Approximate values from a learned model for possibly hypothetical materials (not first-principles results):

amorphous Y33Fe27Zr27Co13 alloy (at.%)
functional: ML-r²SCAN
remark: a learned potential made the glass
density (d): 5.96 g/cm³

a-Ge3As20Te21Se56 (at.%)
functional: ML-r2SCAN+rVV10
remark: a learned potential made the glass
density (d): 4.71 g/cm³

amorphous Al66Si34 oxynitride with 47% N
functional: ML-r2SCAN+rVV10
remark: a learned potential made the glass
density (d): 3.03 g/cm³

a-In2O3–SnO2–Nb2O5 (30.9 mol% In2O3, 52.9 mol% SnO2, 16.2 mol% Nb2O5)
functional: ML-r2SCAN+rVV10
remark: a learned potential made the glass
density (d): 6.28 g/cm³

amorphous In84Sn16 oxide
functional: ML-r2SCAN+rVV10
remark: a learned potential made the glass
density (d): 6.86 g/cm³

amorphous Ca73Ti18Mg9 alloy (at.%)
functional: ML-r²SCAN
remark: a learned potential made the glass
density (d): 2.05 g/cm³

amorphous Cu39La36Al21Nb4 oxide
functional: ML-r2SCAN+rVV10
remark: a learned potential made the glass
density (d): 5.49 g/cm³

a-SiO2–Al2O3–Ga2O3 (79.5 mol% SiO2, 15.1 mol% Al2O3, 5.4 mol% Ga2O3)
functional: ML-r2SCAN+rVV10
remark: a learned potential made the glass
density (d): 2.52 g/cm³

a-HfO2–Al2O3–SrO (71.3 mol% HfO2, 14.9 mol% Al2O3, 13.8 mol% SrO)
functional: ML-r2SCAN+rVV10
remark: a learned potential made the glass
density (d): 7.48 g/cm³

a-SiO2–TiO2–Y2O3 (60.2 mol% SiO2, 32.3 mol% TiO2, 7.5 mol% Y2O3)
functional: ML-r2SCAN+rVV10
remark: a learned potential made the glass
density (d): 3.10 g/cm³

a-TiO2–In2O3–ZnO (72.2 mol% TiO2, 18.3 mol% In2O3, 9.5 mol% ZnO)
functional: ML-r2SCAN+rVV10
remark: a learned potential made the glass
density (d): 4.99 g/cm³

a-Si0.66Al0.2Zr0.14O0.95N0.63
functional: ML-r2SCAN+rVV10
remark: a learned potential made the glass
density (d): 3.22 g/cm³

a-Ge28As11Sb61 (at.%)
functional: ML-r2SCAN+rVV10
remark: a learned potential made the glass
density (d): 5.85 g/cm³

amorphous Ni51Si31Al18 oxide
functional: ML-r2SCAN+rVV10
remark: a learned potential made the glass
density (d): 3.69 g/cm³

amorphous Zn69Sn19Ga12 oxide
functional: ML-r2SCAN+rVV10
remark: a learned potential made the glass
density (d): 5.84 g/cm³

a-Al2O3–HfO2–SiO2 (34.2 mol% Al2O3, 37.6 mol% HfO2, 28.2 mol% SiO2)
functional: ML-r2SCAN+rVV10
remark: a learned potential made the glass
density (d): 5.00 g/cm³

a-La2O3–TiO2–Nb2O5 (41.9 mol% La2O3, 52.9 mol% TiO2, 5.1 mol% Nb2O5)
functional: ML-r2SCAN+rVV10
remark: a learned potential made the glass
density (d): 5.48 g/cm³

a-SiO2–La2O3–CaO (73.2 mol% SiO2, 9.3 mol% La2O3, 17.5 mol% CaO)
functional: ML-r2SCAN+rVV10
remark: a learned potential made the glass
density (d): 3.29 g/cm³

amorphous Co73B20P4C3 alloy (at.%)
functional: ML-r²SCAN
remark: a learned potential made the glass
density (d): 8.12 g/cm³

amorphous Si49B19Ti19Al13 oxide
functional: ML-r2SCAN+rVV10
remark: a learned potential made the glass
density (d): 2.44 g/cm³

amorphous Si56Al33Zr11 oxide
functional: ML-r2SCAN+rVV10
remark: a learned potential made the glass
density (d): 2.77 g/cm³

amorphous Mo51N49 oxynitride with 5% N
functional: ML-r2SCAN+rVV10
remark: a learned potential made the glass
density (d): 4.12 g/cm³

a-In0.63Hf0.37O0.93N0.5
functional: ML-r2SCAN+rVV10
remark: a learned potential made the glass
density (d): 8.01 g/cm³

a-Ta2O5–SiO2 (46 mol% Ta2O5, 54 mol% SiO2)
functional: ML-r2SCAN+rVV10
remark: a learned potential made the glass
density (d): 5.57 g/cm³

amorphous Sc48N43Hf9 oxide
functional: ML-r2SCAN+rVV10
remark: a learned potential made the glass
density (d): 4.32 g/cm³

a-SiO2–La2O3–TiO2 (63.4 mol% SiO2, 22 mol% La2O3, 14.6 mol% TiO2)
functional: ML-r2SCAN+rVV10
remark: a learned potential made the glass
density (d): 4.19 g/cm³

a-Sn11Se89 (at.%)
functional: ML-r2SCAN+rVV10
remark: a learned potential made the glass
density (d): 4.42 g/cm³

amorphous Fe72Ca23Ni5 alloy (at.%)
functional: ML-r²SCAN
remark: a learned potential made the glass
density (d): 5.23 g/cm³

a-Nb2O5–Ta2O5–Bi2O3 (51 mol% Nb2O5, 42 mol% Ta2O5, 7 mol% Bi2O3)
functional: ML-r2SCAN+rVV10
remark: a learned potential made the glass
density (d): 5.80 g/cm³

amorphous Al43Y20Ti19Nb18 oxide
functional: ML-r2SCAN+rVV10
remark: a learned potential made the glass
density (d): 4.17 g/cm³

a-SiO2–TiO2–Al2O3 (69.9 mol% SiO2, 20.8 mol% TiO2, 9.3 mol% Al2O3)
functional: ML-r2SCAN+rVV10
remark: a learned potential made the glass
density (d): 2.51 g/cm³

a-Si0.86Zr0.14O0.53N0.98
functional: ML-r2SCAN+rVV10
remark: a learned potential made the glass
density (d): 3.27 g/cm³